# ML estimates for materials that may not exist (not simulated directly)

ML-r2SCAN run on intermetallic Pd3Sn7(100) slab in Im-3m, #229 finished: tensile surface stress τ averaged over in-plane directions = 0.7 N/m
ML-r2SCAN run on strontium lanthanum samarium germanide Sr2LaSmGe4 in P4/mmm, #123 finished: interband imaginary permittivity ε″ at 1.25 eV = 18